Rough figures, taken from calculations and perturbed at random.

Modelling the S dopant occupying Si site 1 in the amorphous Ti0.50Si0.50 contact film on Si (wide sample 9, neighboring atoms: 2 Ti and 2 Si) with approximate HSE06 (VASP, unrelaxed), one finds that the shift of the electron barrier is about 0.01 eV.
Density functional theory with approximate r2SCAN (VASP, relaxed) puts the shift of the electron barrier for B_Si at the a-Ti0.50Si0.50/Si contact (plane 5, site 2, 4 Si neighbours, sample 5) at about 0.85 eV.
In the approximate r2SCAN (Ansatz, unrelaxed, spin orbit: False) description of Sn in a void of the film (site 1, with 4 Ti and 5 Si as neighbours) at a contact of amorphous Ti0.50Si0.50 on Si, sample 23, the shift of the electron barrier is -0.21 eV.
Applied to the P dopant occupying Si site 24 in the amorphous Ti0.50Si0.50 contact film on Si (wide sample 7, neighboring atoms: 6 Ti and 3 Si), approximate HSE06 with spin–orbit coupling gives the shift of the electron barrier as about 0.0 eV.
Note on In_Si at the a-Ti0.50Si0.50/Si contact (plane 3, site 2, 4 Si neighbours, sample 1): shift of the electron barrier with approximate r2SCAN (VASP, relaxed) is about 0.42 eV.
Within approximate r2SCAN (VASP, unrelaxed, k points: 4), the shift of the electron barrier for substitutional Ga on Si site 2 (2 Ge and 2 Si neighbors) in layer 2 of the a-Ti0.50(Si,Ge)0.50/Si0.5Ge0.5 interface (sample 3) comes to 0.3 eV.
At the approximate HSE06 with spin–orbit coupling level, the shift of the electron barrier for a-Ti0.50(Si,Ge)0.50/Si0.5Ge0.5 contact sample no. 3 with Al_Ge at film site no. 13 (8 Ti + 1 Si coordination) is about 0.0 eV.
For the shift of the electron barrier for the a-Ti0.33(Si,Ge)0.67/Si0.5Ge0.5 junction with Si replaced by B at site 10 of the amorphous layer (neighbors: 6 Ti + 3 Si, sample 2), the approximate r2SCAN (VASP, relaxed, force limit: 0.01) value is 0.2 eV.
The short answer is that the approximate r2SCAN (VASP, relaxed, force limit: 0.01, spin orbit: False) shift of the electron barrier for substitutional Sn on Si site 1 (1 Ge and 3 Si neighbors) in layer 2 of the a-Ti0.50(Si,Ge)0.50/Si0.5Ge0.5 interface (sample 13) is about 0.18 eV.
In the approximate r2SCAN (VASP, relaxed) description of As_Si at the a-Ti0.33Si0.67/Si contact (plane 2, site 3, 4 Si neighbours, sample 4), the shift of the electron barrier is about -0.43 eV.
If approximate HSE06 with spin–orbit coupling is used for P for Ge in plane 3 (site 4, with 3 Ge and 1 Si as neighbours) at a contact of amorphous Ti0.50(Si,Ge)0.50 on Si0.5Ge0.5, sample 4, the resulting shift of the electron barrier is -0.4 eV.
